Estimates from a network trained on simulations for possibly hypothetical materials.

Within ML-r²SCAN, the (11-20) nickel(II) telluride surface (R-3m) is found to have a ΔE_CO* (r2SCAN) of -1.15 eV.
Within ML-r²SCAN, BeZn4O5 (R-3m) (remark: without LO-TO splitting) is found to have a highest optical phonon frequency at Γ of 717 cm-1.
Within ML-r2SCAN+rVV10, a-Zn0.32Mg0.24Ga0.24Hf0.2O1.32 (remark: a learned potential made the glass) is found to have an elastic modulus of 113 GPa.
Cu3Au(111) bonded to KBr(110) was studied in ML-r2SCAN+rVV10 with HSE06 band edges, where its n-type Schottky barrier height equals 2.47 eV.
Within ML-r²SCAN, Ga7Ge8SiF40 (P-1) is found to have a bulk elastic modulus of 21.1 GPa.
Within ML-r2SCAN+rVV10, a-Sn0.44Zn0.36In0.2O1.54 (remark: a learned potential made the glass) is found to have a mass density ρm of 6.42 g/cm3.
Within ML-r²SCAN, a-Si0.55Te0.22Se0.23 (remark: a learned potential made the glass) is found to have a static dielectric constant ε0 of 10.1.
Within ML-r²SCAN, tin(IV) sulfite (P21/c) is found to have a predicted VBM–CBM gap of 3.31 eV.
amorphous Sb16Te8S76 was studied in ML-HSE06 (remark: a learned potential made the glass), where its predicted band gap excluding tail states equals 1.96 eV.
InAs0.875Sb0.125/In0.5Al0.5As on In0.75Ga0.25As(001) was studied in ML-HSE06+SOC (remark: this method failed a lab check), where its conduction band lineup (In0.5Al0.5As measured from InAs0.875Sb0.125) equals 0.65 eV.
Al2Sr2C3 (P4/mmm) was studied in ML-r²SCAN, where its ħω_p equals 3.02 eV.
Within ML-r2SCAN+rVV10 with HSE06 band edges, Pd(001) bonded to AlN(11−20) is found to have an n-type Schottky barrier height of 3.46 eV.
Within ML-r2SCAN+rVV10 with HSE06 band edges, Pm-3n V3Ge(110) on P-4m2 AlInP2(100) [zincblende (110)] (remark: this method failed a lab check) is found to have an n-type Schottky barrier height of 1.01 eV.
Within ML-r2SCAN+rVV10, bilayer Sb2SeS2 (remark: this method failed a lab check) is found to have a separation energy per unit area of 0.287 J m-2.
Within ML-r2SCAN+rVV10 with HSE06 band edges, substitutional Ti on the Mo site in molybdenum trioxide (Pnma) (remark: further charges may be stable) is found to have a (0/-1) CTL above the VBM of 1.85 eV.
F migration by the vacancy mechanism in Zn2(PO4)F (C2/c) (charge: -1, path: the easiest) was studied in ML-HSE06 on a learned potential's paths, where its migration barrier equals 0.68 eV.